- amorphous 29.9Ga2O3·59.7ZnO·10.4SnO2: ML-r²SCAN (remark: a learned potential made the glass) static dielectric constant 12.4
- Fm-3m TiN(100) on top of Fm-3m CaTe(100): ML-r2SCAN+rVV10 (remark: this method failed a lab check) work of separation 0.54 J/m²
- Re(0001)–Ti-terminated Ti2AlN(0001) interface: ML-r2SCAN+rVV10 (remark: this method failed a lab check) work of separation 5.72 J/m²
- strontium pyrophosphate (Sr2P2O7) (P-1, no. 2), N_O, in the growth environment that most promotes this defect: ML-r2SCAN with HSE06 band edges (remark: further charges may be stable) formation energy with Fermi level in mid gap 0.77 eV
- CsPaH2Cl8 (P42/mmc, no. 131): ML-HSE estimated band gap 4.08 eV
- Fm-3m Xe(100) on top of Immm RbO(001): ML-r2SCAN+rVV10 (remark: this method failed a lab check) work of separation 0.12 J/m²
- KYSiS4 (P21, no. 4): ML-r²SCAN formation energy -1.64 eV/atom
- iron(II) sulfate (FeSO4) (Pnma, no. 62), (011) face, from the bulk band edges: ML-HSE ionization energy 7.49 eV
- Cs2Ba4Sn2Pb4Se11 (P2/c), (11-1) surface, from the bulk band edges: ML-r2SCAN+rVV10 ionization energy 3.93 eV
- F-43m GaN(100) on I4/mmm TiH2(101): ML-r2SCAN+rVV10 (remark: this method failed a lab check) work of separation 3.59 J/m²
- NaPtPaSe3 (Cmcm, no. 63): ML-HSE estimated band gap 1.19 eV
- 1L h-BN/ZrTe2 interface: ML-r2SCAN+rVV10 unrelaxed work of separation 0.25 J/m²
- LaYCrO6 (P-1, no. 2): ML-HSE estimated band gap 3.35 eV
- Pb4Te2SeS (P2/m, no. 10): ML-G0W0 with spin-orbit coupling estimated band gap 0.50 eV
- Sr11Mg2Te4As6 (Fd-3m, no. 227): ML-r2SCAN+rVV10 hole mass 1.58 m_e
- Be3Sb2P4 (R3c, no. 161): ML-r2SCAN+rVV10 formation energy -0.15 eV/atom
- phosphorus in molybdenum at 900 K: ML-r²SCAN free energy of segregation to grain boundaries -1.75 eV
- 6H-SiC(0001) contacted by ReO3: ML-r2SCAN with HSE06 band edges (remark: this method failed a lab check) electron barrier 0.97 eV
- aluminum antimonide (AlSb): ML-r2SCAN+rVV10 mean lattice thermal conductivity with one isotope of each element at 300 K by the Boltzmann equation in r2SCAN 61 W/(m K)
- Fe3Ni2Ir (Cmmm, no. 65): ML-r²SCAN plasma frequency 4.91 eV
- Sr8Ca49Sc7 (Fm-3m, no. 225): ML-GGA-PBEsol phonon-limited resistivity at 300 K 76 μΩ cm
- amorphous 52B2O3·48Ga2O3: ML-r2SCAN with HSE06's shift (remark: a learned potential made the glass; this method failed a lab check) estimated Tauc gap 4.94 eV
- Dy2MoAl6Sn4 (R-3m), (0001) surface: ML-r²SCAN work function 4.51 eV
- GaP0.1875Sb0.8125/In0.1875Al0.125Ga0.6875Sb on InAs0.3125Sb0.6875(001): ML-HSE06 + SOC (remark: this method failed a lab check) electron barrier from the first layer into the second 0.27 eV